Estimates for ideal, clean interfaces

compound	theory	remark	result
Cu(100) [Fm-3m]/Ni2In3(01-11) [P-3m1] stack	estimated r²SCAN+rVV10	-	interface separation energy 2.27 J m-2
Mo2C(010) [Pbcn]/W(100) [Im-3m] stack	estimated r²SCAN+rVV10	-	interface separation energy 5.5 J m-2
Fm-3m Ca(110) on Fm-3m KH(110)	estimated r²SCAN+rVV10	this method failed a lab check: work of separation	interface separation energy 0.77 J m-2
Fe3O4(111) [Fd-3m]/Th(111) [Fm-3m] stack	estimated r²SCAN+rVV10	-	interface separation energy 2.75 J m-2
HfRu(110) [Pm-3m]/Pr2O3(110) [Ia-3] stack	estimated r²SCAN+rVV10	this method failed a lab check: work of separation	interface separation energy 1.89 J m-2
Al(111) deposited on molybdenum disilicide-type WSi2(110)	estimated r²SCAN+rVV10	this method has passed no lab check, and failed one on pairs that react	work of interfacial separation per unit area 2.84 J m-2
Ccce AuSn4(010) on Fm-3m Cu(100)	estimated r²SCAN+rVV10	-	interface separation energy 2.09 J m-2
ZnGa2Te4(100) [I-4]/BaTiO3(11-20) [R3m] stack	estimated r²SCAN+rVV10	-	interface separation energy 0.24 J m-2
P4/mmm FePt(001) on Cmce Bi2TeO6(010)	estimated r²SCAN+rVV10	this method failed a lab check: work of separation	interface separation energy 2.74 J m-2
NiS(10-11) [R3m]/Co2MnSn(100) [Fm-3m] stack	estimated r²SCAN+rVV10	-	interface separation energy 3.11 J m-2
F-43m InSb(110) on Pnma GeSe(001)	estimated r²SCAN+rVV10	-	interface separation energy 0.32 J m-2
I41/a CaZnF4(001) on Pnma GeSe(001)	estimated r²SCAN+rVV10	-	interface separation energy 0.27 J m-2
Im-3m W(100) on I41/a BaAu2O4(101)	estimated r²SCAN+rVV10	this method failed a lab check: work of separation	interface separation energy 2.99 J m-2
Au(111) [Fm-3m]/Cu2ZnGeS4(110) [I-42m] stack	estimated r²SCAN+rVV10	this method failed a lab check: work of separation	interface separation energy 0.82 J m-2
Cs2TeBr6(100) [Fm-3m]/MgS(100) [Fm-3m] stack	estimated r²SCAN+rVV10	-	interface separation energy 0.15 J m-2
P6222 NbSi2(0001) on Fm-3m Pt(111)	estimated r²SCAN+rVV10	-	interface separation energy 5.28 J m-2